CN2Sr in I-42d, No. 122 / ML-r²SCAN+rVV10 / estimated energy band gap: 3.94 eV
Cd6Nd2Se9 in P-31m, No. 162 / ML-DFT (r2SCAN) (remark: 4f levels left out) / estimated energy band gap: 1.34 eV